Estimates, from a fitted model

Table. ML-estimated static relative permittivity.
aluminum indium nitride (Al0.9In0.1N): 10
BiSrK3P4O14: 11
LiBPbO4: 11
AgBiSbWO8: 29
TiErPO6: 15
PbS2O4: 21
Ba2EuTaO6: 36
Ca1.5Na0.04Al1.96Si1.5O8: 10
strontium cadmium bismuth oxide (Sr7Cd2Bi2O12): 21
Ca3Si2Fe6O16: 17
tantalum nickel oxide (Ta2Ni4O9): 13
Ir2NaNO7: 10
Ge3Al4O12: 6.9
VTi3Dy3Sb4O22: 21
GaC3H9PBr3O: 4.4
Nb2Ti3Er2Sr2O16: 41